# Estimates from a network trained on simulations for real and hypothetical materials (not calculations)

[ML-HSE06] BiCd2Ca2Sr2Sb3 [P4_2/nmc, #137]: predicted band gap = 0.53 eV
[ML-r2SCAN+D3] amorphous Ga7Si3Te78Se12 (remark: a learned potential made the glass): formation energy = 0.01 eV/atom
[ML-r2SCAN+rVV10] BiMg2LiTe [R3m, #160]: mean electron effective mass = 0.176 m_e
[ML-HSE06] Sn4Au4Th3 [I-42m, #121]: predicted band gap = 0.38 eV
[ML-r2SCAN+rVV10] cubic DyH2(111)/orthorhombic Ca3SiO(110) stack (remark: this method failed a lab check): work of separation = 0.81 J/m²
[ML-r2SCAN] Ba2Cl3F13 [R-3]: electronic permittivity by r2SCAN = 2.58
[ML-HSE06] GdV2Te4 [Pnma]: predicted band gap = 0.05 eV
[ML-r2SCAN+rVV10] KBiTeS [P21/c], (010) surface: surface energy = 0.36 J/m2
[an ML model of a dielectric-dependent hybrid + spin-orbit coupling] CaxPb1−xSnO3 (x = 0.5)/CaSnO3 interface, coherently strained to (001)-oriented GdScO3 (remark: this method failed a lab check): electron barrier from the first layer into the second = -0.05 eV
[ML-r2SCAN+rVV10 with HSE06 band edges] orthorhombic Si2N2O(010) deposited on orthorhombic AlTaO4(010): valence offset (film less substrate) = 1.59 eV
[ML-r2SCAN+rVV10 with HSE06 band edges] Fm-3m Mg2Ge(111) on P212121 BaSiO3(001): valence offset (film less substrate) = 5.01 eV
[an ML model of a dielectric-dependent hybrid + spin-orbit coupling] SrxCa1−xTiO3 (x = 0.5)/PbZrxSn1−xO3 (x = 0.75) interface, coherently strained to (001)-oriented SrTiO3 (remark: this method failed a lab check): electron barrier from the first layer into the second = 0.14 eV
[ML-r2SCAN] Rh5HfSi(101) slab [P4/mmm, #123]: work function = 4.48 eV
[ML-r2SCAN] Co7HfLa8Si16 [P4mm, #99]: phonon-limited resistivity at 300 K = 80 μΩ cm
[ML-HSE06 on a learned potential's paths] TcMo2O8 [C2/m, #12], vacancy-mediated O self-diffusion, ion charge: -2, path: the easiest: migration barrier = 0.96 eV
[ML-r2SCAN] CdLi2Br4 [Imma, #74]: electronic permittivity by r2SCAN = 3.39
[ML-r2SCAN with HSE06 band edges] ordered Ba0.5Sr0.5AlF5 [Pmma, #51], F vacancy, in the growth limit that most favours this defect (remark: further charges may be stable): formation energy with Fermi level in mid gap = -1.04 eV
[ML-r2SCAN+rVV10] LiYF4(112)–Bi(0001) interface (remark: this method failed a lab check): work of separation = 0.20 J/m²
[ML-r2SCAN] Co5CuGe2 [Pbam]: plasma frequency = 3.17 eV
[ML-r2SCAN with HSE06 band edges] trirutile Ta2ZnO6, Nb substituting for Ta, in the growth limit that most favours this defect (remark: further charges may be stable): formation energy with Fermi level in mid gap = 0.44 eV
[ML-HSE06] AlGaSr2Se5 [Cmc2_1, #36], La substituting for Sr (remark: further charges may be stable): transition level above valence band (+1/0) = 2.29 eV
[ML-r2SCAN] Pd2K [P6_3/mmc, #194]: phonon-limited resistivity at 300 K = 24.7 μΩ cm
[ML-HSE06 + spin-orbit coupling] AlAs0.6875Sb0.3125/In0.875Al0.125P on InP(110) (remark: this method failed a lab check): electron barrier from the first layer into the second = -0.45 eV
[ML-r2SCAN] Al2Ti6N [I4/mmm, #139]: bulk modulus = 140 GPa